Surrogate-model predictions

- Pm-3m YZn(100)/R-3m KSmS2(0001) interface: ML-r2SCAN+rVV10 (remark: this method failed a lab check: work of separation) interfacial work of separation 0.65 J/m^2
- I4/mcm dinickel boride (101)/R-3 Y6WO12(01-12) interface: ML-r2SCAN+rVV10 (remark: this method failed a lab check: work of separation) interfacial work of separation 1.4 J/m^2
- aluminum(001)/divanadium carbide (110): ML-r2SCAN+rVV10 (remark: this method has passed no lab check, and failed one on pairs that react) interfacial work of separation 3.84 J/m^2
- P63/mmc Pm(0001)/Pm-3m thorium monotelluride (110) interface: ML-r2SCAN+rVV10 interfacial work of separation 1.89 J/m^2
- gold(001)/magnesium silicon nitride (100): ML-r2SCAN+rVV10 (remark: this method failed its lab check) interfacial work of separation 1.54 J/m^2
- Cmcm hafnium pentatelluride (010)/C2/m bismuth diselenide (10-1) interface: ML-r2SCAN+rVV10 (remark: this method failed a lab check: work of separation) interfacial work of separation 0.31 J/m^2
- Cmcm hafnium digermanide (010)/Fddd scandium(III) sulfide (001) interface: ML-r2SCAN+rVV10 (remark: this method failed a lab check: work of separation) interfacial work of separation 1.21 J/m^2
- Pnma hafnium monosilicide (110)/Fm-3m sodium fluoride (100) interface: ML-r2SCAN+rVV10 (remark: this method failed a lab check: work of separation) interfacial work of separation 0.67 J/m^2
- NiAl(110) on KMgF3(110) (cubic perovskite structure): ML-r2SCAN+rVV10 (remark: this method failed a lab check: a work of adhesion's change between two substrates) interfacial work of separation 0.55 J/m^2
- P42/mnm ruthenium dioxide (100)/Pnma thorium diselenide (100) interface: ML-r2SCAN+rVV10 (remark: this method failed a lab check: work of separation) interfacial work of separation 1.54 J/m^2
- P-6m2 ZrTe(10-10) on P-4m2 InGaP2(112) [zincblende (110)]: ML-r2SCAN+rVV10 (remark: this method failed a lab check: work of separation) interfacial work of separation 0.45 J/m^2
- P21/m tantalum trisulfide (10-1)/Pm-3m cobalt aluminide (110) interface: ML-r2SCAN+rVV10 interfacial work of separation 1.17 J/m^2
- Fm-3m palladium(100)/P4/mmm iron platinum (001) interface: ML-r2SCAN+rVV10 interfacial work of separation 5.6 J/m^2
- Fm-3m aluminum(111)/F-43m ErAuSn(110) interface: ML-r2SCAN+rVV10 (remark: this method failed a lab check: work of separation) interfacial work of separation 1.97 J/m^2
- P63/mmc magnesium(0001)/R-3m KLaO2(0001) interface: ML-r2SCAN+rVV10 (remark: this method failed a lab check: work of separation) interfacial work of separation 0.25 J/m^2
- Pm-3m NdZn(100)/P-62m palladium silicide (11-21) interface: ML-r2SCAN+rVV10 interfacial work of separation 2.76 J/m^2